1. Fm-3m GeTe(111) on P42/mnm SnO2(110): ML-r²SCAN+rVV10 with HSE06 band edges band offset VBM(film) − VBM(substrate) 3.5 eV
2. KBi3F10 (Fm-3m), Te on Bi's site, in the growth that favours it most: ML-r²SCAN with HSE06 band edges (remark: further charges may be stable) defect formation energy with EF halfway between the VBM and CBM 0.6 eV
3. rhombohedral ZnGe₈N₁₀ (#148), Al_Ge: ML-r²SCAN with HSE06 band edges (remark: further charges may be stable) (0/-1) CTL above the VBM 0.7 eV
4. Nd5CdTe4 (I4/m): ML-r²SCAN+rVV10 shear modulus G 29 GPa